# Neural-network predictions for real and hypothetical materials

1. tetragonal Ti₂CoSi₂ (310) in P4/mbm: an ML model of the study of adsorption in HSE06+D4 (starting from r2SCAN's structures) HSE06+D4 adsorption energy of hydrogen -1.14 eV
2. hexagonal Ta₂GeTi (0001) in P6₃/mmc: ML-RPBE RPBE-calculated hydrogen adsorption energy ΔE_H* -1.05 eV
3. Zr₃Ti on a-HfO₂: ML-r²SCAN (remark: a learned potential made the glass; this method failed a lab check) gate electrode EWF 3.54 eV
4. TiSb₂ (110) on Ca₄Bi₂O (001), fit 2: ML-r2SCAN+rVV10 with HSE06 band edges (remark: this method failed a lab check) φ_Bn 0.91 eV
5. rhombohedral Y₃NbTa₄S₈ (011̄2) in R3̄m: ML-r²SCAN r2SCAN-calculated hydrogen adsorption energy ΔE_H -0.65 eV
6. monoclinic LiAgIn₂Se₄ in P2₁: ML-r2SCAN+rVV10 (remark: without LO-TO splitting) maximum zone-center phonon frequency (no LO-TO splitting) 337 cm^-1
7. SrSnO₃/K₀.₅Na₀.₅SbO₃ heterojunction, pseudomorphic on La₀.₅Y₀.₅ScO₃(001): an ML model of a dielectric-dependent hybrid+SOC (remark: this method failed a lab check) valence band offset ΔE_v (positive if lower in K₀.₅Na₀.₅SbO₃) -0.18 eV
8. amorphous Ti–N–O (27 at.% Ti, 68 at.% N and 5 at.% O, 2.838 g/cc): ML-r2SCAN+rVV10 (remark: a learned potential made the glass) elastic modulus 243 GPa
9. V (110)/1L-phosphorene junction: ML-r2SCAN+rVV10 W_ad (unrelaxed) 5.73 J m-2
10. orthorhombic K₂TiSeO₂ in Cmcm: ML-r2SCAN+rVV10 hole mass 1.08 m₀
11. Fm-3m ZrN(100) on Cmce BaSiN2(010): ML-r2SCAN+rVV10 with HSE06 band edges (remark: this method failed a lab check) φ_Bn 2.56 eV
12. amorphous SnGaTeOx (Sn:Ga:Te = 72:22:6): ML-r2SCAN+rVV10 (remark: a learned potential made the glass) elastic modulus 124 GPa